# Surrogate-model predictions for known or invented materials (not simulated directly)

* rhombohedral B₅MgY₃Zr (R3m): ML-r²SCAN interband part of Im ε(ω) at a photon energy of 0.75 eV 29.0
* TaNb4Sb4 (I4/m): ML-r²SCAN interband part of Im ε(ω) at a photon energy of 0.75 eV 40.7
* tetragonal Cu₃RuY₄ (P4/mmm): ML-r²SCAN interband part of Im ε(ω) at a photon energy of 0.75 eV 35.2
* Ca3SnO (Pm-3m): ML-r2SCAN+rVV10 interband part of Im ε(ω) at a photon energy of 0.75 eV 5.8
* tetragonal Co₃Fe₃Hf₂RhTi (P4mm): ML-r²SCAN interband part of Im ε(ω) at a photon energy of 0.75 eV 28.3
* orthorhombic BaIn₆La₅ (Immm): ML-r²SCAN interband part of Im ε(ω) at a photon energy of 0.75 eV 33.1
* orthorhombic Ni₂Si₃Sr₃ (Cmcm): ML-r²SCAN interband part of Im ε(ω) at a photon energy of 0.75 eV 28.2
* monoclinic In₂Pd₈Zn (C2/m): ML-r²SCAN interband part of Im ε(ω) at a photon energy of 0.75 eV 39.0
* RhPt2V2 (P-3m1): ML-r²SCAN interband part of Im ε(ω) at a photon energy of 0.75 eV 69
* U2Ir (C2/m): ML-r²SCAN interband part of Im ε(ω) at a photon energy of 0.75 eV 85
* Y4Sc6Ti2Co25Ge3B10 (P4/mbm): ML-r²SCAN interband part of Im ε(ω) at a photon energy of 0.75 eV 29.8
* tetragonal HgMn₂Se₄ (I4₁/amd): ML-r2SCAN+rVV10 interband part of Im ε(ω) at a photon energy of 0.75 eV 16.1
* trigonal F₃Pt₂Sc (P3̄m1): ML-r2SCAN+rVV10 interband part of Im ε(ω) at a photon energy of 0.75 eV 4.66
* monoclinic RhSbSc₄ (P2₁/m): ML-r²SCAN interband part of Im ε(ω) at a photon energy of 0.75 eV 39.2
* tetragonal FeRh₃Ti₈ (P4/mmm): ML-r²SCAN interband part of Im ε(ω) at a photon energy of 0.75 eV 45.1
* tetragonal Pd₄Rh₂Ti (P4₂/mnm): ML-r²SCAN interband part of Im ε(ω) at a photon energy of 0.75 eV 79
* Sr2Ni3CuSb4 (Imma): ML-r²SCAN interband part of Im ε(ω) at a photon energy of 0.75 eV 33.2
* monoclinic Hf₁₅Ir₈Rh₄V₃ (Cm): ML-r²SCAN interband part of Im ε(ω) at a photon energy of 0.75 eV 45.1
* hexagonal Al₂RhZn₂ (P6₃mc): ML-r²SCAN interband part of Im ε(ω) at a photon energy of 0.75 eV 26.6
* monoclinic Ag₂Ga₅ (C2/m): ML-r²SCAN interband part of Im ε(ω) at a photon energy of 0.75 eV 85
* rhombohedral Co₃CrTa₂ (R3̄m): ML-r²SCAN interband part of Im ε(ω) at a photon energy of 0.75 eV 66
* orthorhombic Ag₂Ba₃In₄Pd₃PtSi₂ (Amm2): ML-r²SCAN interband part of Im ε(ω) at a photon energy of 0.75 eV 40.7
* cubic Ir₄VY (F4̄3m): ML-r²SCAN interband part of Im ε(ω) at a photon energy of 0.75 eV 78
* CrMn2Co (P4/mmm): ML-r²SCAN interband part of Im ε(ω) at a photon energy of 0.75 eV 22.0
* monoclinic Au₂IrLa₄ (C2/m): ML-r²SCAN interband part of Im ε(ω) at a photon energy of 0.75 eV 46.8
* MnZrAl4 (Imm2): ML-r²SCAN interband part of Im ε(ω) at a photon energy of 0.75 eV 41.9
* cubic IrMgNiTc (F4̄3m): ML-r²SCAN interband part of Im ε(ω) at a photon energy of 0.75 eV 69
* WZn2Ge2 (Pnnm): ML-r²SCAN interband part of Im ε(ω) at a photon energy of 0.75 eV 11.9
* monoclinic BaCo₂Sr₃Zn₁₄ (C2/m): ML-r²SCAN interband part of Im ε(ω) at a photon energy of 0.75 eV 57
* trigonal Co₂SiY₂ (P3₁21): ML-r²SCAN interband part of Im ε(ω) at a photon energy of 0.75 eV 39.4
* YBa5Al6 (C2/m): ML-r²SCAN interband part of Im ε(ω) at a photon energy of 0.75 eV 28.6
* NpGa21Sn7W7 (I4mm): ML-r²SCAN interband part of Im ε(ω) at a photon energy of 0.75 eV 28.8